Estimates for ideal, clean interfaces

Within surrogate r²SCAN+rVV10, P63mc BeO(10-10) on Pm-3m KMgF3(100) is found to have a work of separation of 0.93 J/m².
Pd(111) on AlN(11−20) (wurtzite structure) was studied in surrogate r²SCAN+rVV10 (remark: this method failed its lab check), where its work of separation equals 2.35 J/m².
Within surrogate r²SCAN+rVV10, the Zr$_3$Te (110)/ZrPtGe (100) interface is found to have a work of separation of 4.05 J/m².
the niobium monoxide-structured NbO (110)/Y (0001) interface was studied in surrogate r²SCAN+rVV10 (remark: this method has passed no lab check, and failed one on pairs that react), where its work of separation equals 3.29 J/m².
Within surrogate r²SCAN+rVV10, the BaWO$_4$ (001)/Ca$_3$WO$_6$ (001) interface is found to have a work of separation of 1.36 J/m².
the olivine-structured BeAl$_2$O$_4$ (101)/NiAl (110) interface was studied in surrogate r²SCAN+rVV10 (remark: this method failed a lab check: a work of adhesion's change between two substrates), where its work of separation equals 1.1 J/m².
the Ir (111)/MnSb (10$\bar{1}$1) interface was studied in surrogate r²SCAN+rVV10, where its work of separation equals 3.32 J/m².
Within surrogate r²SCAN+rVV10, the Nb$_5$Se$_4$ (100)/GeAsSe (001) interface (remark: this method failed a lab check: work of separation) is found to have a work of separation of 0.15 J/m².
Within surrogate r²SCAN+rVV10, the Hf$_2$Si (101)/NbAs$_2$ (20$\bar{1}$) interface is found to have a work of separation of 3.01 J/m².
Within surrogate r²SCAN+rVV10, P63/mmc Mg(0001) on Pm-3m ErMg(111) is found to have a work of separation of 1.7 J/m².
R-3c InF3(10-14) on Pna21 ZnSiN2(010) was studied in surrogate r²SCAN+rVV10, where its work of separation equals 2.08 J/m².
P-3m1 TiTe2(0001) on Pa-3 CuS2(110) was studied in surrogate r²SCAN+rVV10, where its work of separation equals 0.25 J/m².
the NbSi$_2$ (10$\bar{1}$1)/Rh (111) interface was studied in surrogate r²SCAN+rVV10, where its work of separation equals 4.74 J/m².
Pm-3m CoAl(110) on Im-3m V(110) was studied in surrogate r²SCAN+rVV10, where its work of separation equals 4.74 J/m².
Within surrogate r²SCAN+rVV10, the AlP (110)/CuGaS$_2$ (101) interface is found to have a work of separation of 0.93 J/m².
Within surrogate r²SCAN+rVV10, the Mo$_5$Si$_3$ (101)/V$_3$S (101) interface is found to have a work of separation of 4.61 J/m².
Within surrogate r²SCAN+rVV10, P63/mmc V2GaC(0001) on Fm-3m Co2MnGe(110) is found to have a work of separation of 5.19 J/m².
Within surrogate r²SCAN+rVV10, the Au (110)/PtCoO$_2$ (0001) interface is found to have a work of separation of 3.7 J/m².
Pnma LaCrO3(001) on P31c Si3N4(10-10) was studied in surrogate r²SCAN+rVV10, where its work of separation equals 4.3 J/m².
the Rh$_2$P (110)/In (001) interface was studied in surrogate r²SCAN+rVV10, where its work of separation equals 2.53 J/m².
the MgAg (111)/LuN (100) interface was studied in surrogate r²SCAN+rVV10 (remark: this method failed a lab check: work of separation), where its work of separation equals 1.38 J/m².
the NbP (001)/Na (100) interface was studied in surrogate r²SCAN+rVV10, where its work of separation equals 1.29 J/m².
Within surrogate r²SCAN+rVV10, the PtCoO$_2$ (01$\bar{1}$2)/AgInS$_2$ (101) interface (remark: this method failed a lab check: work of separation) is found to have a work of separation of 1.32 J/m².
the ScS (100)/SiO$_2$ (001) [P4$_1$2$_1$2] interface was studied in surrogate r²SCAN+rVV10 (remark: this method failed a lab check: work of separation), where its work of separation equals 2.03 J/m².
the Co$_2$Si (101)/KNdTe$_2$ (10$\bar{1}$4) interface was studied in surrogate r²SCAN+rVV10 (remark: this method failed a lab check: work of separation), where its work of separation equals 1.53 J/m².
the Mo3Te4(10-11) [R-3]/Cs2PtCl6(100) [Fm-3m] interface was studied in surrogate r²SCAN+rVV10 (remark: this method failed a lab check: work of separation), where its work of separation equals 0.35 J/m².
Within surrogate r²SCAN+rVV10, Pm-3m ZrRu(110) on Ia-3 In2O3(110) (remark: this method failed a lab check: work of separation) is found to have a work of separation of 3.27 J/m².
the YGa$_2$ (10$\bar{1}$1)/HoTl (110) interface was studied in surrogate r²SCAN+rVV10, where its work of separation equals 1.94 J/m².
Within surrogate r²SCAN+rVV10, the Cu$_2$CdSiTe$_4$ (110)/TiPtGe (110) interface is found to have a work of separation of 1.75 J/m².
the TiC (100)/Ru$_2$B$_3$ (10$\bar{1}$0) interface was studied in surrogate r²SCAN+rVV10, where its work of separation equals 4.36 J/m².
the NbGa$_3$ (112)/MgGeN$_2$ (010) interface was studied in surrogate r²SCAN+rVV10 (remark: this method failed a lab check: work of separation), where its work of separation equals 2.07 J/m².
the CaSO$_4$ (100)/InSiTe$_3$ (0001) interface was studied in surrogate r²SCAN+rVV10, where its work of separation equals 0.24 J/m².